ML-r2SCAN+rVV10 predicts that amorphous Sn81Mg9Al10 oxide (remark: a learned potential made the glass) has an elastic modulus (E) of 133 GPa.
ML-r2SCAN+rVV10 gives amorphous Ba47Si40Nb13 oxynitride with 38% N (remark: a learned potential made the glass) an elastic modulus (E) of 62 GPa.
ML-r2SCAN+rVV10 predicts that a-HfSiZrOx (Hf:Si:Zr = 44:40:16) (remark: a learned potential made the glass) has an elastic modulus (E) of 103 GPa.
ML-DFT (r2SCAN) predicts that amorphous Co79Ta10Si11 (remark: a learned potential made the glass; the modulus is about 15% above a fully relaxed glass's) has an elastic modulus (E) of 170 GPa.
ML-DFT (r2SCAN) predicts that Fe0.53Hf0.18P0.16B0.13 metallic glass (remark: a learned potential made the glass; the modulus is about 15% above a fully relaxed glass's) has an elastic modulus (E) of 149 GPa.
ML-DFT (r2SCAN) gives Fe0.83Ti0.09Al0.08 metallic glass (remark: a learned potential made the glass; the modulus is about 15% above a fully relaxed glass's) an elastic modulus (E) of 137 GPa.
ML-r2SCAN+rVV10 gives amorphous hafnium zirconium oxynitride (Hf0.77Zr0.23O0.8N0.8) (remark: a learned potential made the glass) an elastic modulus (E) of 162 GPa.
ML-r2SCAN+rVV10 predicts that a-Se0.49Ge0.32S0.19 (remark: a learned potential made the glass) has an elastic modulus (E) of 15.1 GPa.
ML-r2SCAN+rVV10 gives amorphous silicon boron oxynitride (Si0.83B0.17O1.209N0.47) (remark: a learned potential made the glass) an elastic modulus (E) of 97 GPa.
ML-r2SCAN+rVV10 gives a-Al0.59Zr0.3Ta0.11Ox (remark: a learned potential made the glass) an elastic modulus (E) of 142 GPa.
ML-r2SCAN+rVV10 predicts that a-In0.5Zn0.43Zr0.07Ox (remark: a learned potential made the glass) has an elastic modulus (E) of 104 GPa.
ML-r2SCAN+rVV10 gives amorphous Ge69Al27Hf4 oxide (remark: a learned potential made the glass) an elastic modulus (E) of 67 GPa.
ML-r2SCAN+rVV10 gives amorphous silicon aluminum oxynitride (Si0.75Al0.25O0.899N0.651) (remark: a learned potential made the glass) an elastic modulus (E) of 157 GPa.
ML-r2SCAN+rVV10 gives amorphous aluminum hafnium oxynitride (Al0.78Hf0.22O1.191N0.279) (remark: a learned potential made the glass) an elastic modulus (E) of 168 GPa.
ML-r2SCAN+rVV10 gives amorphous Te83Co17 oxide (remark: a learned potential made the glass) an elastic modulus (E) of 47.1 GPa.
ML-r2SCAN+rVV10 gives amorphous Ge9In45Te46 (remark: a learned potential made the glass) an elastic modulus (E) of 31.4 GPa.